# Values estimated by a neural network for known or invented materials (not calculations)

## Cu3Au(111) on BaO(110) (rock salt structure)
ML-r2SCAN+rVV10 with HSE06 band edges results
electron barrier: 1.1 eV